Task: estimate the ML-r²SCAN+rVV10 result for melt-quenched amorphous As11Se57S18W14 (remark: a learned potential made the glass).
Answer: E-modulus 18 GPa

Q: What does ML-r²SCAN give for amorphous Fe60B25Al15 (remark: a learned potential made the glass; the modulus is about 15% above a fully relaxed glass's)?
A: The E-modulus is 180 GPa.

Q: What does ML-r²SCAN+rVV10 give for melt-quenched amorphous Ge26Si14Sb26Te34 (remark: a learned potential made the glass)?
A: The E-modulus is 32 GPa.

Task: estimate the ML-r²SCAN result for amorphous Ti88B12 (remark: a learned potential made the glass; the modulus is about 15% above a fully relaxed glass's).
Answer: E-modulus 103 GPa

Task: estimate the ML-r²SCAN+rVV10 result for melt-quenched amorphous 86.9Ta2O5-13.1BaO (mol%) (remark: a learned potential made the glass).
Answer: E-modulus 86 GPa

Q: What does ML-r²SCAN+rVV10 give for melt-quenched amorphous Sb42Te47S11 (remark: a learned potential made the glass)?
A: The E-modulus is 20 GPa.

Q: What does ML-r²SCAN give for a-Fe66B25Si9 (remark: a learned potential made the glass; the modulus is about 15% above a fully relaxed glass's)?
A: The E-modulus is 194 GPa.

Task: estimate the ML-r²SCAN+rVV10 result for amorphous Hf77Ca23 oxide (remark: a learned potential made the glass).
Answer: E-modulus 127 GPa

Q: What does ML-r²SCAN+rVV10 give for melt-quenched amorphous Sb14Ga70S16 (remark: a learned potential made the glass)?
A: The E-modulus is 66 GPa.

Q: What does ML-r²SCAN+rVV10 give for Al$_{18.7}$Y$_{17.1}$Hf$_{5.8}$O$_{44.4}$N$_{14}$ glass (remark: a learned potential made the glass)?
A: The E-modulus is 132 GPa.

Q: What does ML-r²SCAN+rVV10 give for melt-quenched amorphous Si12Sb6Te82 (remark: a learned potential made the glass)?
A: The E-modulus is 18 GPa.

Task: estimate the ML-r²SCAN+rVV10 result for melt-quenched amorphous 84HfO2-6.4Lu2O3-9.6ZrO2 (mol%) (remark: a learned potential made the glass).
Answer: E-modulus 146 GPa